# ML estimates for known or invented materials (not first-principles results)

When Be4Cu6ThY in P6/mmm is calculated with ML-r²SCAN, the modulus of rigidity is 58 GPa.
We ran ML-r²SCAN+rVV10 on CdMnB4Te8 in P-4 and found that its modulus of rigidity is 26.7 GPa.
We ran ML-r²SCAN+rVV10 on CsSb2Cl7 in Pnma and found that its modulus of rigidity is 7.0 GPa.
We ran ML-r²SCAN+rVV10 on RbYTl3CdSeS5 in P-4 and found that its modulus of rigidity is 12.4 GPa.
When Cs8S5As in I-4 is calculated with ML-r²SCAN+rVV10, the modulus of rigidity is 7.0 GPa.
When Al4HfC4 in R3m is calculated with ML-r²SCAN, the modulus of rigidity is 120 GPa.
When LuHO2 in C2/c is calculated with ML-r²SCAN+U, the modulus of rigidity is 64 GPa.
We ran ML-r²SCAN on YTe3 in Pm-3m and found that its modulus of rigidity is 17.5 GPa.